Predictions of a model fitted to DFT for real and hypothetical materials (not calculations):

We ran ML-r2SCAN on the (110) surface of HoPoF [P213] (remark: 4f levels left out) and found that its ionization energy is 5.30 eV. When the hydrogen interstitial in antifluorite dimagnesium carbide (growth conditions most conducive to defect formation) is calculated with ML-r²SCAN with HSE06 band edges (remark: further charges may be stable), the defect formation energy E^f for a mid-gap Fermi level is 0.70 eV. When amorphous Te52Pb48 oxide is calculated with ML-r²SCAN+rVV10 (remark: a learned potential made the glass), the density is 6.88 g/cc. When Sc$_2$P [I4/mcm] is calculated with ML-r2SCAN, the room-temperature resistivity is 41.7 uOhm cm. We ran ML-r²SCAN with hybrid band edges on a film of amorphous Nb$_{0.8}$Hf$_{0.2}$O$_{2.06}$N$_{0.23}$ on 4H-SiC (remark: a learned potential made the glass; this method failed a lab check) and found that its conduction-edge offset (barrier for electrons) is -0.36 eV. We ran ML-r²SCAN+rVV10 on a film of P6/mmm YCu$_5$(10$\bar{1}$0) on Pnnm OsP$_2$(101) (remark: this method failed a lab check) and found that its work of separation (WoS) is 3.19 J/m^2. When a crystalline Nb$_3$Sc/amorphous ZrO$_2$ gate stack, interfacial oxygen 7 nm⁻² is calculated with ML-r2SCAN (remark: a learned potential made the glass; this method failed a lab check), the effective gate work function φ$_m$,eff is 3.59 eV. When BaMg$_{31}$O$_{32}$ [Pm$\bar{3}$m] (evaluated at temperature T = 300 K) is calculated with ML-r2SCAN, the isotope-pure lattice thermal conductivity (LTC) is 17.7 W/m·K.